According to ML-r2SCAN+rVV10, amorphous Sb60Y5Te35 (remark: a learned potential made the glass) has a density of 5.99 g/cm³.
At the ML-r2SCAN+rVV10 level, Nb0.65La0.35Ox glass (remark: a learned potential made the glass) shows a density of 5.20 g/cm³.
According to ML-r2SCAN+rVV10, Ge–Si–S glass (22 at.% Ge, 43 at.% Si and 35 at.% S) (remark: a learned potential made the glass) has a density of 2.92 g/cm³.
At the ML-r²SCAN level, Ti–Si–B glass (60 at.% Ti, 12 at.% Si and 28 at.% B) (remark: a learned potential made the glass) shows a density of 4.40 g/cm³.